Please note that all values here are machine-learned estimates of the indicated method's results, not actual calculations or measurements. Some random noise has been added.

Note on the nitrogen interstitial held at a cluster of two Se substituted next to a vacancy in diamond cubic Si (Fd-3m): capture energy (drop in energy on adding one neutral interstitial to the neutral cluster) with ML-estimated DFT-HSE06 is 3.11 eV.
Within ML-estimated DFT-HSE06, the binding energy of the complex (> 0 is attractive) for neutral pair from neutral constituents for the gold-aluminum pair (Auᵢ–Al_Ge) in zinc-blende GeSi (No. 216, ordered alloy) comes to 0.95 eV.
The ML-estimated DFT-HSE06 value of the binding energy of the complex (neutral defects, > 0 is attractive) for interstitial Ta neighboring a substitutional O atom in diamond cubic silicon (Fd-3m) is about 2.1 eV.
The predicted complex binding energy (neutral pair from neutral constituents, energy cost of separating the pair) for a H interstitial neighboring Si-site Li (H_i–Li_Si) in zinc-blende Si0.5Ge0.5 (F-43m, no. 216, atomically ordered alloy), using ML-estimated DFT-HSE06, is 2.2 eV.
The ML-estimated DFT-HSE06 data give the sequential binding energy (energy with which the preformed neutral cluster holds one further neutral interstitial) for one nitrogen atom in an interstitial position held at a dopant-vacancy complex of composition Bi4V in elemental silicon (Si) as 0.8 eV.
